# Surrogate-model predictions for possibly hypothetical materials

Calculations on Sn3Zn20Mg5Ge2 (R-3m, rhombohedral) with ML-r2SCAN yield a predicted bandgap energy of 0.0 eV.
With ML-r2SCAN, we obtain for Fe3MoY2 (P6_3/mmc, hexagonal) a plasma frequency ωp of 2.2 eV.